Estimates for ideal, clean interfaces

## Ag(001) on top of LaAlO3(10−14)
surrogate r2SCAN+rVV10 results
remark: this method failed a lab check: a work of adhesion's change between two substrates
interfacial cleavage energy: 0.81 J m-2

## NaMgF3(010)/cubic LaAlO3(100) junction
surrogate r2SCAN+rVV10 results
work of separation (WoS): 1.86 J m-2

## Sr3P2O8(01-12)/Gd2Sn2O7(110) junction
surrogate r2SCAN+rVV10 results
work of separation (WoS): 1.17 J m-2

## TbZn(110)/ScRh3(111) junction
surrogate r2SCAN+rVV10 results
work of separation (WoS): 3.44 J m-2

## TaB2(10-11)/rhombohedral LaAlO3(10-14) junction
surrogate r2SCAN+rVV10 results
remark: this method failed a lab check: work of separation
work of separation (WoS): 1.63 J m-2

## Mo2GaC(0001)/KLuS2(0001) junction
surrogate r2SCAN+rVV10 results
remark: this method failed a lab check: work of separation
work of separation (WoS): 0.38 J m-2

## Nb(100)/Lu(10-11) junction
surrogate r2SCAN+rVV10 results
work of separation (WoS): 3.55 J m-2

## P-6m2 ZrTe(10-11) on Fm-3m Pt(100)
surrogate r2SCAN+rVV10 results
work of separation (WoS): 4.13 J m-2

## Co2FeAl(110)/Ta(100) junction
surrogate r2SCAN+rVV10 results
work of separation (WoS): 4.23 J m-2

## CuBr(110)/tetragonal BaTiO3(110) junction
surrogate r2SCAN+rVV10 results
work of separation (WoS): 0.8 J m-2

## Tl(10-11)/Bi2GeO5(110) junction
surrogate r2SCAN+rVV10 results
remark: this method failed a lab check: work of separation
work of separation (WoS): 0.7 J m-2

## Pm-3m MgPd(111) on F-43m AlP(100)
surrogate r2SCAN+rVV10 results
remark: this method failed a lab check: work of separation
work of separation (WoS): 2.43 J m-2

## Au(001) on top of Al2SiO5(101)
surrogate r2SCAN+rVV10 results
remark: this method failed a lab check: a work of adhesion's change between two substrates
interfacial cleavage energy: 0.64 J m-2

## Y(0001) on top of ZrC(001)
surrogate r2SCAN+rVV10 results
remark: this method has passed no lab check, and failed one on pairs that react
interfacial cleavage energy: 2.59 J m-2

## BaGeF6(01-12)/Si2CN4(100) junction
surrogate r2SCAN+rVV10 results
work of separation (WoS): 0.68 J m-2

## P63/mmc Ti2AlC(0001) on Fm-3m Pt(100)
surrogate r2SCAN+rVV10 results
work of separation (WoS): 6.44 J m-2

## WP2(111)/Ni2In3(10-10) junction
surrogate r2SCAN+rVV10 results
work of separation (WoS): 2.56 J m-2

## P4/nmm ZrS(001) on Fd-3m LiGa(111)
surrogate r2SCAN+rVV10 results
work of separation (WoS): 0.78 J m-2

## NbRh3(110)/Co2AlSi2(01-11) junction
surrogate r2SCAN+rVV10 results
work of separation (WoS): 4.58 J m-2

## Ge(110)/BaCu4S3(011) junction
surrogate r2SCAN+rVV10 results
work of separation (WoS): 1.13 J m-2

## Ti2AlN(0001)/SnSe2(0001) junction
surrogate r2SCAN+rVV10 results
remark: this method failed a lab check: work of separation
work of separation (WoS): 4.04 J m-2

## Fm-3m Pd(110) on I-42d ZnGeP2(101)
surrogate r2SCAN+rVV10 results
remark: this method failed a lab check: work of separation
work of separation (WoS): 3.18 J m-2

## Fm-3m K2Pt(110) on Pm-3m SrZrO3(110)
surrogate r2SCAN+rVV10 results
work of separation (WoS): 1.18 J m-2

## Ru7B3(0001)/Mo2B(101) junction
surrogate r2SCAN+rVV10 results
work of separation (WoS): 5.35 J m-2

## InTe(111)/MgB4(100) junction
surrogate r2SCAN+rVV10 results
remark: this method failed a lab check: work of separation
work of separation (WoS): 0.79 J m-2

## FeRh(110)/Sc5Ge3(10-10) junction
surrogate r2SCAN+rVV10 results
work of separation (WoS): 3.2 J m-2

## LaCu2(10-10)/ZrS(001) junction
surrogate r2SCAN+rVV10 results
work of separation (WoS): 1.33 J m-2

## F-43m TiNiSn(110) on R-3c NdAlO3(11-20)
surrogate r2SCAN+rVV10 results
work of separation (WoS): 1.8 J m-2

## TaAs2(10-1)/LiOH(001) junction
surrogate r2SCAN+rVV10 results
remark: this method failed a lab check: work of separation
work of separation (WoS): 0.28 J m-2

## TaB2(10-11)/KAuO2(011) junction
surrogate r2SCAN+rVV10 results
remark: this method failed a lab check: work of separation
work of separation (WoS): 1.55 J m-2

## Y2C3(110)/AgBr(111) junction
surrogate r2SCAN+rVV10 results
remark: this method failed a lab check: work of separation
work of separation (WoS): 2.12 J m-2

## HfSiS(001)/rhombohedral GeTe(11-20) junction
surrogate r2SCAN+rVV10 results
remark: this method failed a lab check: work of separation
work of separation (WoS): 0.37 J m-2